Approximate values: calculated results with some random noise added.

Based on approximate r²SCAN, the interfacial segregation energy relative to bulk Si$_{0.5}$Ge$_{0.5}$ for thallium substituted for germanium or silicon at the interface of Si$_{0.5}$Ge$_{0.5}$ grown on Si(001) (0.84×10¹⁴/cm²) (remark: the alloy is an ordered stand-in) is estimated at about 0.03 eV.
If you need the interfacial segregation energy relative to bulk Si$_{0.5}$Ge$_{0.5}$ for lead substituted for germanium or silicon at the interface of Si$_{0.5}$Ge$_{0.5}$ grown on Si(110) (1.19×10¹⁴/cm²) (remark: the alloy is an ordered stand-in), approximate r²SCAN gives 0.02 eV.
Within the approximate r²SCAN approximation, the E$_{seg}$ (from bulk Si) for Tl_Ge or Tl_Si at the interface between Si and the Si$_{0.75}$Ge$_{0.25}$(001) substrate (1.66×10¹⁴/cm²) (remark: the alloy is an ordered stand-in) takes the value about -0.16 eV.
Next is Si in place of Al, Ga or In at the interface of In0.5Al0.5P on In0.5Ga0.5P(001) (1.55×10¹⁴ per cm²), where approximate r²SCAN puts the interfacial segregation energy relative to bulk In$_{0.5}$Al$_{0.5}$P at -0.19 eV.
For C replacing As at the interface between In$_{0.25}$Ga$_{0.75}$As and the GaAs(001) substrate (0.78×10¹⁴/cm²), the approximate r²SCAN interfacial segregation energy relative to bulk GaAs is about -0.04 eV.
For the interfacial segregation energy relative to bulk Al$_{0.5}$Ga$_{0.5}$As of B in place of Al or Ga at the interface of Al0.5Ga0.5As on GaAs(001) (1.56×10¹⁴ per cm²), approximate r²SCAN yields -0.01 eV.
If you need the interfacial segregation energy relative to bulk Si$_{0.5}$Ge$_{0.5}$ for lead substituted for germanium or silicon at the interface of Si$_{0.5}$Ge$_{0.5}$ grown on Si(111) (1.95×10¹⁴/cm²) (remark: the alloy is an ordered stand-in), approximate HSE gives about 0.0 eV.
Approximate r²SCAN E$_{seg}$ (from bulk Ge) for Mg in place of Ge or Si at the interface of Si0.5Ge0.5 on Ge(001) (1.55×10¹⁴ per cm²) (remark: the alloy is an ordered stand-in): about 0.0 eV.
System: beryllium substituted for germanium or silicon at the interface of Si$_{0.75}$Ge$_{0.25}$ grown on Si(110) (1.19×10¹⁴/cm²) (remark: the alloy is an ordered stand-in); functional: approximate HSE; interfacial segregation energy relative to bulk Si$_{0.75}$Ge$_{0.25}$: about 0.0 eV.
For the interfacial segregation energy relative to bulk AlAs of the B-for-Al or B-for-Ga substitution at the heterointerface of AlAs on (001)-oriented GaAs (0.78×10¹⁴/cm²), approximate r²SCAN yields -0.14 eV.
The interfacial segregation energy relative to bulk InP that approximate r²SCAN assigns to the Sc-for-Ga or Sc-for-In substitution at the heterointerface of In$_{0.5}$Ga$_{0.5}$As on (001)-oriented InP (1.43×10¹⁴/cm²) is about -0.06 eV.
Method: approximate HSE; property: interfacial segregation energy relative to bulk In$_{0.5}$Ga$_{0.5}$As; structure: S replacing As at the interface between In$_{0.5}$Al$_{0.5}$As and the In$_{0.5}$Ga$_{0.5}$As(001) substrate (1.44×10¹⁴/cm²); value: -0.05 eV.
Applied to In in place of Al or Ga at the interface of Al0.25Ga0.75N on GaN(0001) (2.85×10¹⁴ per cm²), approximate r²SCAN gives the interfacial segregation energy relative to bulk Al$_{0.25}$Ga$_{0.75}$N as 0.08 eV.
For a system consisting of Se in place of Ge at the interface of GaAs on Ge(001) (1.55×10¹⁴ per cm²), the approximate r²SCAN E$_{seg}$ (from bulk Ge) is about -0.38 eV.
